Rough figures, taken from calculations and perturbed at random.

Checked the approximate r2SCAN+rVV10 with HSE06 band edges electron barrier from the lower sheet into the upper for MgCl2 on MoS2 and got about 2.2 eV.
For reference, the approximate HSE06 + spin-orbit coupling hole barrier from the first layer into the second for the SiGe (Ge content 28.125%)/Ge heterojunction grown on Ge(001) is -0.44 eV.
Approximate r²SCAN puts the energy relative to the main interface site (in place of Ga, in the interior of In0.25Ga0.75N) for Sn substituting for Ga or In at the In₀.₂₅Ga₀.₇₅N/GaN(0001) interface (2.85×10¹⁴ cm⁻²) at 0.11 eV.
Approximate r²SCAN segregation energy (from the interior of Si) for Se_Ge or Se_Si at the Ge/Si(001) interface (1.69×10¹⁴ cm⁻²): about 0.04 eV.
Our approximate HSE06 estimate of the valence band offset (Al0.25Ga0.75As less GaAs) for the interface of Al0.25Ga0.75As on GaAs(001) is -0.38 eV.
With exchange and correlation described by approximate HSE06, the binding energy (positive if they attract) (Si_Al(+1) + v_O(0) → Si_Al–v_O(+1)) for a Si-on-Al substitution complexed with an O vacancy in rhombohedral LaAlO₃ is about 0.52 eV.
Here the top of the highest hop in which the guest moves for Si migration by the vacancy mechanism in TiN (Fm-3m, rock-salt, on Ti's site, paired with a vacancy of Ti) (remark: The lowest form has the vacancy as far from the guest as the definition allows, so they may repel, and be kept together only by the definition) is given by approximate r²SCAN as about 2.47 eV.
As for Σ9(221) Co with C_i at both GB sites 1 and 3, the segregation energy per defect with approximate r2SCAN (Ansatz) comes out at about -0.65 eV.
The approximate r2SCAN+rVV10 with HSE06 band edges value of the valence offset (film less substrate) for cubic KCl(100)/body-centered cubic Ag₃PO₄(100) is about -2.0 eV.
